Calculated results with some random noise added

Task: estimate the approximate HSE06 result for F substituting for O and Mg substituting for Hf on neighbouring sites in monoclinic HfO2 (P21/c).
Answer: binding energy with pair and constituents neutral 4.24 eV

Task: estimate the approximate HSE06 result for diffusing Li interstitials with charge +1 in ZrO2 (P21/c) (monoclinic).
Answer: energy barrier for diffusion (excluding formation) (within the (1 0 0) plane) 1.29 eV

Task: estimate the approximate HSE06 result for N on C's site next to P on C's site in C (Fd-3m).
Answer: fixed-charge binding energy for N_C(0) + P_C(+1) → N_C–P_C(+1) 0.51 eV

Task: estimate the approximate HSE06 result for F occupying one N site immediately neighbouring one F atom in place of a host N atom in wurtzite GaN.
Answer: binding energy of the complex formed via F_N(+2) + F_N(+2) → F_N–F_N(+4) -2.14 eV